(NH4)4Cs4NaCd6InF24 (space group P-1, No. 2) was studied in ML-r2SCAN+rVV10, where its modulus of rigidity (G) equals 15.5 GPa.

Within ML-r2SCAN+U+rVV10 and HSE06, CrXeF6 (space group P21/c, No. 14) is found to have a low-frequency dielectric constant of 4.96.

Within ML-DFT (r2SCAN), CaNi2(AsO4)2 (space group R-3, No. 148) is found to have a modulus of rigidity (G) of 41.2 GPa.

CaCr2As4H4N2 (space group P63/mmc, No. 194) was studied in ML-HSE06 with spin-orbit coupling, where its predicted band gap Eg equals 0.31 eV.

a ZrVSi/AlGaN2(0001) Schottky junction was studied in ML-DFT (r2SCAN), where its interfacial energy equals 0.45 J m-2.

Lanthanum-site oxygen (O_La) in Li3LaN2 (space group P-3m1, No. 164) (in the growth that favours it most) was studied in ML-r2SCAN with HSE06 band edges (remark: further charges may be stable), where its formation energy for EF in the middle of the band gap equals 4.01 eV.

Bi4PdO7 (space group C2/m, No. 12) was studied in ML-DFT (r2SCAN), where its mh equals 1.89 m_0.

Within ML-r2SCAN+rVV10, Hg6GeTeSeS4 (space group Pmmm) is found to have a formation energy from the elements of -0.13 eV atom⁻¹.

MgZnBeS3 (space group Cmmm, No. 65) was studied in ML-r2SCAN and r2SCAN+rVV10, where its low-frequency dielectric constant equals 8.7.

Within ML-r2SCAN+rVV10 with HSE06 band edges, Cu3Au(111) on a CaWO4(001) substrate is found to have an n-type barrier height of 1.33 eV.

Within ML-DFT (r2SCAN), melt-quenched amorphous zirconium-copper-nickel-silicon (38 at.% Zr, 21 at.% Cu, 14 at.% Ni and 27 at.% Si) (remark: a learned potential made the glass) is found to have a ΔE_form of -0.49 eV atom⁻¹.

Within ML-DFT (r2SCAN), CaAg4Al4 (space group I4/m, No. 87) is found to have a predicted band gap Eg of 0.00 eV.